Please note that all values here are machine-learned estimates of the indicated method's results, not actual calculations or measurements. Some random noise has been added.

When Au on Si's site next to Zn on Ge's site in zinc-blende SiGe (F-43m, an ordered alloy) is treated with ML-predicted HSE06 hybrid DFT, the binding energy (positive if they attract) (between neutral defects) is about 1.0 eV.
With ML-predicted HSE06 hybrid DFT, the binding energy (positive if they attract) (between neutral defects) for Mo(Si)–Pt(i) in Si is 1.8 eV.
Modelling Pd on Si's site next to interstitial Sc in diamond cubic Si (Fd-3m) with ML-predicted HSE06 hybrid DFT, one finds that the E_bind (positive = bound) for neutral pair from neutral constituents is 1.7 eV.
Estimated vacancy-dopant cluster binding energy (amount by which the neutral cluster lies below all its isolated neutral parts) for a complex of one vacancy and one Bi and two C on adjoining lattice sites in diamond cubic Si (Fd-3m) (ML-predicted HSE06 hybrid DFT): 3.0 eV.
Evaluating the association energy (neutral pair from neutral constituents, positive means attraction) for a complex of interstitial Ag and a substitutional P atom (Ag_i–P_Ge) in α-Ge with ML-predicted HSE06 hybrid DFT gives 0.4 eV.
The ML-predicted HSE06 hybrid DFT E_b (positive means attraction) for neutral pair from neutral constituents for a Bi–B defect pair (Bi_{Ge}–B_{i}) in zincblende SiGe (F-43m, ordered mixed crystal) is about 0.3 eV.
Evaluating the E_bind for neutral defects (isolated defects minus complex) for a Na_Si-In_Si pair in silicon-I with ML-predicted HSE06 hybrid DFT gives about 1.84 eV.
Question: For C on Ge's site next to interstitial Pd in diamond-cubic Ge (Fd-3m), what is the binding energy of the complex (positive = bound) for neutral defects in ML-predicted HSE06 hybrid DFT? Answer: about 0.5 eV.
For Zn in an interstitial position adjacent to Au in an interstitial position in Si, the binding energy (positive if they attract) (between neutral defects) at the ML-predicted HSE06 hybrid DFT level of theory is about 1.14 eV.
As for a vacancy decorated with one Mg and two Sn on adjacent substitutional sites in diamond-cubic Ge (Fd-3m) (remark: all defects neutral), the total cluster binding energy with ML-predicted HSE06 hybrid DFT comes out at about 2.7 eV.
ML-predicted HSE06 hybrid DFT binding energy (positive if they attract) (between neutral defects) for the Y–Zr complex (Y_Si–Zr_Ge) in zinc-blende Si0.5Ge0.5 (ordered alloy): 2.49 eV.
[ML-predicted HSE06 hybrid DFT] The binding energy E<sub>b</sub> (neutral pair from neutral constituents, positive if bound) for carbon replacing silicon adjacent to an interstitial tungsten atom in zinc blende SiGe (ordered alloy) is 0.46 eV.
The ML-predicted HSE06 hybrid DFT result for the interstitial detachment energy (cost of moving the added interstitial far from the cluster, all species neutral) of one Na atom in an interstitial position attached to a vacancy decorated with three Te on adjacent substitutional sites in diamond cubic Si (Fd-3m, cubic) is about 1.1 eV.
For the Pd(Si)-Liᵢ associate in zinc-blende SiGe (ordered alloy phase), the binding energy Eb for neutral pair from neutral constituents (positive if bound) at the ML-predicted HSE06 hybrid DFT level of theory is about 1.64 eV.
If ML-predicted HSE06 hybrid DFT is used for interstitial lithium complexed with palladium at a substitutional site (Liᵢ–Pd_Si) in diamond cubic Si, the resulting binding energy Eb for neutral pair from neutral constituents (positive if bound) is 1.7 eV.
The ML-predicted HSE06 hybrid DFT value of the pairing energy for neutral defects (isolated defects minus complex) for a chlorine–rhenium defect pair (Cl_i–Re_Si) in Si-I is 1.7 eV.
